In place of calculations or measurements, all entries below give a machine-learned model's estimate of what the named method would yield. Some random noise has been added.

For Au(111) deposited over H impurities at 7.2e14 cm⁻² on RuO2(101) (rutile structure) (remark: not checked against measurements), we find the ML-r2SCAN relaxed separation energy per unit area to be about 0.2 J/m2.
For the impurity-modified work of separation of spinel-type ZnAl2O4(001) coated with Sn(100), with 10.0 atoms of B per square nanometre at the boundary (remark: this method failed a lab check: a work of adhesion's change between two substrates), ML-r2SCAN+rVV10 yields about 1.0 J/m2.
Based on ML-r2SCAN+rVV10, the interfacial work of separation for TiN(001) bonded to baddeleyite-type ZrO2(-111) with Cl at 11.3 atoms per nm² in between (remark: this method failed a lab check: a work of adhesion's change between two substrates) is estimated at 0.5 J/m².
Applied to an interface holding an amount of F equivalent to 1/4 ML between Sn(100) and VC(001) (rock salt structure) (remark: this method has passed no lab check, and failed one on pairs that react), ML-r2SCAN+rVV10 gives the interfacial work of separation (both surfaces relaxed, impurity retained by the one that binds it more strongly) as 0.8 J/m2.
Within the ML-r2SCAN+rVV10 approximation, the relaxed interfacial work of separation for Cu(001) on CaF2(111) (fluorite structure) with Mn impurities at 3.9e14 cm⁻² trapped beneath the film (remark: this method failed a lab check: a work of adhesion's change between two substrates) takes the value 0.8 J/m².
Within the ML-r2SCAN approximation, the work of separation (relaxed, with the impurity staying on whichever surface gives the lower energy) for LaOBr(001) (matlockite structure) coated with W(110), with Ti at 3/4 monolayer coverage at the boundary (remark: not checked against measurements) takes the value 0.7 J/m2.
For Au(001) deposited over 4.3 Mn atoms per square nanometre on Ru-ended RuSi(111) (caesium chloride structure) (remark: not checked against measurements), the relaxed separation work expected from ML-r2SCAN is 2.4 J/m2.
Within ML-r2SCAN, the relaxed separation work (lower of the values for leaving the impurity on the film or on the substrate) for Co(0001)/Al-ended γ-LiAlO2-type LiAlO2(101) with an amount of H equivalent to 0.62 ML between film and substrate (remark: not checked against measurements) comes to 0.3 J/m².
Q: What is the ML-r2SCAN+rVV10 relaxed work of adhesion for Ta2C(0001) (anti-CdI2 structure) covered first with 3/4 ML of B and then with Ir(111) (remark: this method has passed no lab check, and failed one on pairs that react)? A: about 5.3 J/m².
According to ML-r2SCAN+rVV10, the relaxed work of adhesion for Pb(111) on Zr-ended Zr2SnC(0001) (211 MAX structure) with H at 1.14 monolayer coverage trapped beneath the film (remark: this method has passed no lab check, and failed one on pairs that react) equals about 0.71 J/m2.
The ML-r2SCAN data give the interfacial work of separation (both surfaces relaxed, impurity retained by the one that binds it more strongly) for Cu(111) on rock salt-type LiF(110) with an amount of C equivalent to 0.40 ML between them (remark: not checked against measurements) as 0.0 J/m2.
ML-r2SCAN+rVV10 | the interface between Rh(001) and Ga2O3(11-20) (corundum structure) containing a sheet density of 9.1e14 S atoms per cm² (remark: this method failed a lab check: a work of adhesion's change between two substrates) | work of separation (relaxed separated slabs minus the joined interface, per unit area, with the impurity on its preferred side) | 0.5 J/m²
In the ML-r2SCAN+rVV10 description of Tl(0001) on rock salt-type ZrC(001) with 2/3 ML of S where the two meet (remark: this method has passed no lab check, and failed one on pairs that react), the interfacial work of separation (both surfaces relaxed, impurity retained by the one that binds it more strongly) is 0.32 J/m².
